| Formula | Symmetry | Case | Method | Remark | Result |
|---|---|---|---|---|---|
| VAlNi2 | Fm-3m | (210) surface | ML-DFT-r2SCAN | - | work function 4.35 eV |
| CdGeP2 | I-42d | Li on Cd's site | ML-DD-RSH-CAM | further charges may be stable | transition level above valence band (0/-1) 0.00 eV |
| InP₁₋ₓSbₓ (x = 0.0625)/In₀.₁₂₅Ga₀.₈₇₅As₀.₈₁₂₅P₀.₁₈₇₅ heterojunction on InP(001) | - | - | ML-HSE06+SOC | this method failed a lab check | hole barrier from the first layer into the second -0.34 eV |
| Ge(111) with a Ca₂N overlayer | - | - | ML-r²SCAN with HSE06 band edges | this method failed a lab check | electron barrier 0.58 eV |
| Fe₈W₃Ge | R3m | - | ML-DFT-r2SCAN | - | energy of formation 0.13 eV per atom |
| amorphous In₂O₃-Nb₂O₅-GeO₂ (molar ratio 50:28.6:21.4) | - | - | ML-DFT-r2SCAN | a learned potential made the glass | static dielectric constant 17.4 |
| amorphous Ti53Zr47 oxynitride with 8% N | - | - | ML-DFT-r2SCAN | a learned potential made the glass | static dielectric constant 28.2 |
| film of Pm3̄m TiTc(110) on 4H SiC(101̄0) | - | - | ML-r²SCAN+rVV10 with HSE06 band edges | this method failed a lab check | electron barrier 1.60 eV |
| Al₂SnTe₄RuPb₃ | P2₁ | I atom occupying a Te lattice site | ML-DD-RSH-CAM | further charges may be stable | transition level above valence band (+1/0) 1.09 eV |
| Zn₂CaTe₃ | Cc | - | ML-DFT-HSE06 | - | electronic permittivity 6.03 |
| Ti2AgAl | P4/mmm | - | ML-DFT-r2SCAN | - | shear modulus 57 GPa |
| film of P6₃/mmc Ta₃AlC₂(0001) on Ibam SiS₂(100) | - | - | ML-r²SCAN+rVV10 with HSE06 band edges | this method failed a lab check | electron barrier 2.09 eV |
| NpRb₅O₆ | C2/m | H in an interstitial position | ML-r²SCAN with HSE06 band edges | further charges may be stable | transition level above valence band (+1/0) 1.96 eV |
| film of Pm3̄n Cr₃Si(110) on Pnma SrSnO₃(010) | - | - | ML-r²SCAN+rVV10 with HSE06 band edges | this method failed a lab check | electron barrier 0.26 eV |
| Au(111) on Sr-ended SrHfO3(010) (orthorhombic perovskite structure) | - | - | ML-r²SCAN+rVV10 | this method failed a lab check | work of separation 0.79 J/m² |
| amorphous In₂O₃-Al₂O₃-ZrO₂ (molar ratio 41.8:22.1:36.1) | - | - | ML-DFT-r2SCAN | a learned potential made the glass | static dielectric constant 15.8 |
| Ho2SSi2 | P4/mbm | - | ML-DFT-r2SCAN | - | energy of formation -1.23 eV per atom |
| Ge₂SeTe | R3m | temperature: 300 | ML-r²SCAN+rVV10 | - | mean lattice thermal conductivity with one isotope of each element at 300 K by the Boltzmann equation in r2SCAN 2.92 W/(m K) |
| Sr₃SiO₅ | P4/ncc | Si_Sr–Sr_Si double antisite, charge: 0 | ML-DFT-r2SCAN | - | energy to exchange two nearby atoms 7.14 eV |
| AuNaF₄ | R3 | - | ML-DFT-HSE06 | - | electronic permittivity 2.32 |
| amorphous WO₃-La₂O₃-Ta₂O₅-Bi₂O₃ (molar ratio 67.5:13.9:11.9:6.6) | - | - | ML-r²SCAN+rVV10 | a learned potential made the glass | formation energy -2.62 eV/atom |
| In₅CuS₈ | C2 | temperature: 300 | ML-r²SCAN+rVV10 | - | mean lattice thermal conductivity with one isotope of each element at 300 K by the Boltzmann equation in r2SCAN 4.5 W/(m K) |
| Y2CuO4 | P4/ncc | at 300 K | ML-DFT-r2SCAN | - | isotopically pure lattice thermal conductivity 6.7 W/(m K) |
| P3₂21 SiO₂(101̄0)/R3̄m Ca₂Pt₃O₈(0001) interface | - | - | ML-r²SCAN+rVV10 with HSE06 band edges | - | valence offset (film less substrate) -2.11 eV |
| TiN(001)/orthorhombic perovskite-type NaTaO₃(010) interface | - | - | ML-r²SCAN+rVV10 with HSE06 band edges | - | electron barrier -0.11 eV |
| amorphous SiO₂-Al₂O₃-La₂O₃ (molar ratio 59.2:29.6:11.3) | - | - | an ML model of a learned potential | - | density 3.21 g/cm³ |
| Zr₃ScC₃Br₂ | P2/c | - | ML-DFT-r2SCAN | - | energy of formation -1.26 eV per atom |
| Y₃IrZr₂ | Amm2 | (001) surface | ML-DFT-r2SCAN | - | surface energy 1.03 J/m² |
| I4̄2m Cu₂CdSnTe₄(101)/Fm3̄m SrSe(100) interface | - | - | ML-r²SCAN+rVV10 with HSE06 band edges | - | valence offset (film less substrate) 0.94 eV |
| GaIn₃Cu₃ | P6̄2m | - | ML-DFT-r2SCAN | - | bulk modulus 84 GPa |
| HgTe | P3₁21 | Ag atom occupying a Hg lattice site, under the most favorable growth conditions for the defect | ML-r²SCAN+rVV10 with HSE06 band edges | further charges may be stable | formation energy with Fermi level in mid gap 0.11 eV |
| Si(100) with an IrSn₂ overlayer, with W segregation | - | - | ML-DFT-r2SCAN | - | interface energy 0.96 J/m² |